Machine-learning estimates, not calculations

Task: estimate the ML-predicted hybrid DFT (HSE06) result for Ge on Zr's site next to S on O's site in monoclinic ZrO2 (P21/c) (remark: shallow levels aren't counted).
Answer: transition level above valence band (0/-2) 4.09 eV

Task: estimate the estimated hybrid DFT (HSE06) result for a Sr-for-Si substitution paired with a P-for-O substitution in sinoite (Si2N2O) (remark: shallow levels aren't counted).
Answer: transition level below conduction band (-2/-3) 2.3 eV

Task: estimate the ML-predicted hybrid DFT (HSE06) result for a Te-for-O substitution paired with a Sr-for-Si substitution in α-quartz SiO2 (#154).
Answer: binding energy (positive if they attract) (Sr_Si(-1) + Te_O(0) → Sr_Si–Te_O(-1)) 3.17 eV

Q: What does ML-predicted hybrid DFT (HSE06) give for the Al self-interstitial paired with a Sc-for-Al substitution in AlN?
A: The binding energy (positive if they attract) (Sc_Al(0) + Al_i(+2) → Sc_Al–Al_i(+2)) is 0.61 eV.

Task: estimate the ML-estimated hybrid DFT (HSE06) result for a H interstitial defect paired with a Ni-for-Si substitution in 4H-SiC (#186).
Answer: binding energy (positive if they attract) (Fermi level at the conduction band's bottom) -0.26 eV

Q: What does ML-hybrid DFT (HSE06) give for In on B's site next to interstitial Fe in cubic BAs (F-43m)?
A: The binding energy (positive if they attract) (In_B(0) + Fe_i(+2) → In_B–Fe_i(+2)) is 0.2 eV.

Q: What does ML-predicted DFT (r2SCAN) give for H migration by the vacancy mechanism in TaC (Fm-3m) (rock-salt, on C's site, paired with a vacancy of C)?
A: The migration barrier is 2.29 eV.

Q: What does ML-estimated hybrid DFT (HSE06) give for Ga on Sr's site next to Sc on Sr's site in tetragonal SrTiO3 (I4/mcm)?
A: The binding energy (positive if they attract) (Ga_Sr(+1) + Sc_Sr(+1) → Ga_Sr–Sc_Sr(+2)) is 0.03 eV.